Q: What does ML-r2SCAN+rVV10 give for a-ZnSnWOx (Zn:Sn:W = 68:21:11) (remark: a learned potential made the glass)?
A: The formation energy per atom is -1.7 eV atom⁻¹.

Task: estimate the ML-r2SCAN+rVV10 result for amorphous Mo94Sn6 oxide (remark: a learned potential made the glass).
Answer: formation energy per atom -2.2 eV atom⁻¹

Task: estimate the ML-r2SCAN+rVV10 result for a-TaYOx (Ta:Y = 67:33) (remark: a learned potential made the glass).
Answer: formation energy per atom -3.3 eV atom⁻¹

Q: What does ML-r2SCAN+rVV10 give for a-Ti–Zn–Ge–Te (14 at.% Ti, 10 at.% Zn, 22 at.% Ge and 54 at.% Te) (remark: a learned potential made the glass)?
A: The formation energy per atom is -0.2 eV atom⁻¹.

Task: estimate the ML-r2SCAN+rVV10 result for a-WAlSiHfOx (W:Al:Si:Hf = 53:18:17:12) (remark: a learned potential made the glass).
Answer: formation energy per atom -2.6 eV atom⁻¹

Q: What does ML-r2SCAN+rVV10 give for a-Si0.564B0.436:H (45 at.% H, 2.081 g/cm3) (remark: a learned potential made the glass)?
A: The formation energy per atom is 0.2 eV atom⁻¹.

Q: What does ML-r2SCAN+rVV10 give for a-SiN (atomic ratio Si:N = 81:19, 2.402 g/cm3) (remark: a learned potential made the glass)?
A: The formation energy per atom is -0.1 eV atom⁻¹.

Task: estimate the ML-r2SCAN+rVV10 result for a-SiTiCaOx (Si:Ti:Ca = 49:31:20) (remark: a learned potential made the glass).
Answer: formation energy per atom -3.2 eV atom⁻¹

Task: estimate the ML-r2SCAN+rVV10 result for a-HfPBiAlOx (Hf:P:Bi:Al = 46:21:19:14) (remark: a learned potential made the glass).
Answer: formation energy per atom -3.0 eV atom⁻¹

Q: What does ML-r2SCAN+rVV10 give for amorphous Hf61Al18Zr17Si4 oxynitride with 49% N (remark: a learned potential made the glass)?
A: The formation energy per atom is -2.6 eV atom⁻¹.

Q: What does ML-r²SCAN give for Y–Zr–Ag–Hf metallic glass (65 at.% Y, 20 at.% Zr, 8 at.% Ag and 7 at.% Hf) (remark: a learned potential made the glass)?
A: The formation energy per atom is 0.1 eV atom⁻¹.

Task: estimate the ML-r2SCAN+rVV10 result for amorphous hafnium titanium zirconium oxide (Ti/(Hf+Ti+Zr) = 0.35, Zr/(Hf+Ti+Zr) = 0.19) (remark: a learned potential made the glass).
Answer: formation energy per atom -3.6 eV atom⁻¹

Q: What does ML-r2SCAN+rVV10 give for amorphous Ge64Te36 (remark: a learned potential made the glass)?
A: The formation energy per atom is 0.1 eV atom⁻¹.

Q: What does ML-r2SCAN+rVV10 give for amorphous P51N31Si18 at 2.462 g/cm³ (remark: a learned potential made the glass)?
A: The formation energy per atom is -0.4 eV atom⁻¹.

Task: estimate the ML-r2SCAN+rVV10 result for a-Ge–Sb–Se (37 at.% Ge, 12 at.% Sb and 51 at.% Se) (remark: a learned potential made the glass).
Answer: formation energy per atom -0.1 eV atom⁻¹

Q: What does ML-r²SCAN give for amorphous Ni72C28 (remark: a learned potential made the glass)?
A: The formation energy per atom is 0.2 eV atom⁻¹.